tetragonal AgNa₂PS₄ [I4̄2m] was studied in ML-r²SCAN, where its largest longitudinal d equals 20.7 pC/N. orthorhombic V₄Bi₃HoO₁₆ [C222] was studied in ML-r²SCAN, where its largest longitudinal d equals 1.2 pC/N. Within ML-r²SCAN, monoclinic cesium dihydrogen arsenate [P2₁] is found to have a largest longitudinal d of 4.9 pC/N. K2MnNb2O7 [P-421m] was studied in ML-r2SCAN+U and HSE06, where its largest longitudinal d equals 2.2 pC/N. Within ML-r²SCAN, tetragonal SnMg₂GeP₄ [I4̄] is found to have a largest longitudinal d of 1.8 pC/N. Within ML-r²SCAN, trigonal AlBaGeH [P3m1] is found to have a largest longitudinal d of 4.1 pC/N. CuCdAlTe3 [Cc] was studied in ML-r2SCAN+rVV10 and r2SCAN, where its largest longitudinal d equals 1.4 pC/N. Within ML-r2SCAN+U and HSE06, rhombohedral CeNa₃C₃O₆ [R3m] is found to have a largest longitudinal d of 9.3 pC/N. Within ML-r²SCAN, PrAgSeS [P21] is found to have a largest longitudinal d of 4.3 pC/N. Within ML-r2SCAN+rVV10 and r2SCAN, monoclinic GaIn₂Ag₃Te₆ [C2] is found to have a largest longitudinal d of 2.2 pC/N. Within ML-r2SCAN+rVV10 and r2SCAN, Ag4ZrTe4 [I-42m] is found to have a largest longitudinal d of 4.9 pC/N. Pd(CO3)F [P-62c] was studied in ML-r2SCAN+U and HSE06, where its largest longitudinal d equals 3.2 pC/N. Within ML-r2SCAN+U+rVV10 and HSE06, monoclinic Mo₂PdBr₁₀ [Cc] is found to have a largest longitudinal d of 4.0 pC/N. Within ML-r²SCAN, tetragonal ordered Cd₀.₅Mg₀.₅S [I4̄2d] is found to have a largest longitudinal d of 6.0 pC/N. Within ML-r²SCAN, hexagonal rubidium tetrafluoroaluminate [P6̄2m] is found to have a largest longitudinal d of 0.4 pC/N. Within ML-r²SCAN, tetragonal LuAg₂BO₄ [I4̄] is found to have a largest longitudinal d of 5.3 pC/N. Within ML-r²SCAN, monoclinic HfLaH₇ [P2₁] is found to have a largest longitudinal d of 6.6 pC/N. chalcopyrite BeGeP₂ was studied in ML-r²SCAN, where its largest longitudinal d equals 0.8 pC/N. monoclinic Tl₅Li₃Na₃B₁₁O₂₂ [C2] was studied in ML-r²SCAN, where its largest longitudinal d equals 5.1 pC/N. Within ML-r2SCAN+rVV10 and r2SCAN, monoclinic GaZn₂AgSe₂S₂ [Cm] is found to have a largest longitudinal d of 4.2 pC/N. MgAl4Se8 [Pm] was studied in ML-r2SCAN+U and HSE06, where its largest longitudinal d equals 6.0 pC/N. Within ML-r²SCAN, monoclinic Cd₄Zn₃MgPo₂Te₆ [P2₁] is found to have a largest longitudinal d of 1.8 pC/N. Within ML-r²SCAN, orthorhombic ordered Mg₀.₅Zn₀.₅Te [Pmc2₁] is found to have a largest longitudinal d of 2.5 pC/N. Within ML-r²SCAN, orthorhombic Y₄BaO₇ [Pmn2₁] is found to have a largest longitudinal d of 8.8 pC/N. Ag3NbSe3S [R3m] was studied in ML-r2SCAN+rVV10 and r2SCAN, where its largest longitudinal d equals 5.3 pC/N. Within ML-r2SCAN+U and HSE06, tetragonal V₂Hg₂CuO₈ [I4₁cd] is found to have a largest longitudinal d of 5.1 pC/N. trigonal bismuth selenoiodide [P321] was studied in ML-r²SCAN, where its largest longitudinal d equals 5.8 pC/N. Within ML-r2SCAN and HSE06, cubic Cr₄AlCuS₈ [F4̄3m] is found to have a largest longitudinal d of 0.5 pC/N. Within ML-r2SCAN+U and HSE06, rhombohedral MnInTiP₃O₁₂ [R3c] is found to have a largest longitudinal d of 1.5 pC/N. tetragonal YTlO₂S [P4mm] was studied in ML-r²SCAN, where its largest longitudinal d equals 7.7 pC/N. rhombohedral Ag₄TlAlB₂O₈ [R3] was studied in ML-r²SCAN, where its largest longitudinal d equals 7.7 pC/N. Within ML-r2SCAN+U and HSE06, rhombohedral MgCrTiP₃Se₁₂ [R3c] is found to have a largest longitudinal d of 2.4 pC/N.